Machine-learning estimates, not calculations

{"compound": "wurtzite BeO", "system": "C-Cl pair (C_Be–Cl_O)", "method": "surrogate HSE06", "E_bind for C_Be′′′′ + Cl_O′ -> (C_Be–Cl_O)′′′′′ (energy cost of separating the pair) [eV]": 4.12}
{"compound": "cubic Sc₂O₃", "space_group": "Ia3̄", "system": "Se-Na pair (Se_O–Naᵢ)", "method": "ML-HSE06", "E_bind for neutral pair from neutral constituents (energy cost of separating the pair) [eV]": 0.32}
{"compound": "ZrSiO4", "space_group": "I41/amd", "system": "Zn on Si's site next to interstitial H", "method": "ML-HSE06", "remark": "shallow levels aren't counted", "(+/0) thermodynamic transition level above the valence band edge [eV]": 0.93}
{"compound": "HfZrO4", "space_group": "Pc", "system": "Ag on Zr's site next to Zn on Hf's site, an ordered alloy", "method": "estimated HSE06", "E_bind for neutral pair from neutral constituents (energy cost of separating the pair) [eV]": 1}
{"compound": "diamond (C)", "system": "Au-H pair (Au_C–Hᵢ)", "method": "ML-HSE06", "E_bind for Au_C× + Hᵢ× -> (Au_C–Hᵢ)× (energy cost of separating the pair) [eV]": 3.17}
{"compound": "α-quartz SiO2", "space_group": "P3221", "system": "Ga on Si's site next to Na on Si's site", "method": "ML-HSE06", "E_bind for neutral pair from neutral constituents (energy cost of separating the pair) [eV]": 2.12}
{"compound": "LaAlO3", "space_group": "R-3c", "system": "Br migration by the interstitial mechanism, rhombohedral, charge +3", "method": "ML-estimated r²SCAN", "migration barrier [eV]": 2.2}
{"compound": "4H-SiC", "system": "C-Ni pair (Cᵢ–Niᵢ)", "method": "ML-estimated HSE06", "E_bind for Cᵢ• + Niᵢ× -> (Cᵢ–Niᵢ)• (energy cost of separating the pair) [eV]": 1.39}
{"compound": "beta-Si3N4", "space_group": "P63/m", "system": "Re on Si's site next to Y on Si's site", "method": "ML-HSE06", "remark": "shallow levels aren't counted", "(+/0) thermodynamic transition level above the valence band edge [eV]": 1.58}
{"compound": "InP", "system": "S substitutional on P complexed with a vanadium interstitial defect", "method": "ML-predicted HSE06", "remark": "shallow levels aren't counted", "(3+/2+) thermodynamic transition level above the valence band edge [eV]": 0.26}
{"compound": "MgO", "system": "Sb-vacancy pair (Sb_Mg–Vac_O)", "method": "ML-predicted HSE06", "E_bind for Sb_Mg• + Vac_O× -> (Sb_Mg–Vac_O)• (energy cost of separating the pair) [eV]": 1.39}
{"compound": "bixbyite In2O3", "space_group": "Ia-3", "system": "Ge on In's site next to interstitial Cu", "method": "estimated HSE06", "E_bind for neutral pair from neutral constituents (energy cost of separating the pair) [eV]": -0.02}
{"compound": "romarchite (SnO)", "system": "F-Li pair (F_O–Li_Sn)", "method": "ML-HSE06", "E_bind for neutral pair from neutral constituents (energy cost of separating the pair) [eV]": 1.12}
{"compound": "CdTe", "system": "interstitial Mo (Moᵢ) diffusion, q = +1", "method": "ML-estimated r²SCAN", "migration barrier [eV]": 0.85}
{"compound": "AlN", "space_group": "P63mc", "system": "Fe migration by the interstitial mechanism, wurtzite, charge +3", "method": "estimated HSE06", "migration barrier [eV]": 2.14}
{"compound": "monoclinic HfO2", "space_group": "P21/c", "system": "interstitial Mn next to interstitial O", "method": "ML-predicted HSE06", "remark": "shallow levels aren't counted", "(+/0) thermodynamic transition level below the conduction band edge [eV]": 3.26}